Estimated by a model fitted to DFT

Im-3m Cs(110) on Fd-3m LiGa(100)
functional: ML-estimated r2SCAN+rVV10
work of separation: 0.59 J/m²